Neural-network predictions for materials that may not exist (not simulated directly)

ML-DFT (r2SCAN) run on ZrSi2-type LuGe2 finished: shear modulus = 56 GPa
ML-r2SCAN+rVV10 run on Li2BaIn2S5 in C2/m finished: shear modulus = 23.4 GPa
ML-r2SCAN+U run on monoclinic FrGaF5 in C2/c finished: shear modulus = 11.3 GPa
ML-DFT (r2SCAN) run on tetragonal Ti2PtCu in P4/mmm finished: shear modulus = 64 GPa